Learned estimates of DFT results for known or invented materials (not calculations)

Compound & Symmetry & System & Theory & Remark & Result \\
\hline
amorphous Sb21Ge25Zr54 & - & - & ML-r2SCAN+rVV10 & a learned potential made the glass & tensile modulus 96 GPa \\
ordered Hg₀.₈Cd₀.₂Te & R3m, rhombohedral & Hg_Cd + Cd_Hg antisite pair, charge: 0 & ML-r2SCAN+rVV10 & - & energy required to interchange two atoms on nearby lattice sites -0.1 eV \\
Y2Cu3Au & Imm2 & (010) surface & ML-DFT (r2SCAN) & - & work function φ 3.6 eV \\
2L-FePS₃ & - & - & ML-r2SCAN+rVV10 & this method failed a lab check & work of separation W_sep 0.27 J/m2 \\
Mn5Bi4Sb6Te20 & Pmma & - & ML-DFT (r2SCAN) & - & estimated band-gap energy 0.4 eV \\
In₀.₁₂₅Al₀.₈₇₅As₀.₈₁₂₅P₀.₁₈₇₅/Ge on GaAs(001) & - & - & ML-HSE06 with spin–orbit coupling & this method failed a lab check & barrier height for electrons going from In₀.₁₂₅Al₀.₈₇₅As₀.₈₁₂₅P₀.₁₈₇₅ to Ge 0.0 eV \\
calcium metaniobate & Pbam, orthorhombic & - & ML-DFT (r2SCAN) & - & isotopically pure average lattice thermal conductivity at 300 K (r2SCAN, BTE) 4 W m⁻¹ K⁻¹ \\
LiY₂O₄(AsO₄) & P2₁2₁2₁, orthorhombic & - & ML-DFT (r2SCAN) & - & CBM effective mass 3 m_e \\
MnPtSe₄ & P2/m, monoclinic & - & ML-hybrid DFT (HSE06) & - & estimated band-gap energy 0.0 eV \\
Nb2CdGeTe4 & I-42m & - & ML-r2SCAN+rVV10, quasi-harmonic to first order & - & direction-averaged linear expansion coefficient α_L(300 K) computed with the r2SCAN functional 8 ×10⁻⁶ K⁻¹ \\
SrCoO₂ & I4̄2d, tetragonal & - & ML-r2SCAN+U & - & CBM effective mass 0.6 m_e \\
Na₂PtN₂ & P3̄m1, trigonal & - & ML-hybrid DFT (HSE06) & - & estimated band-gap energy 1.1 eV \\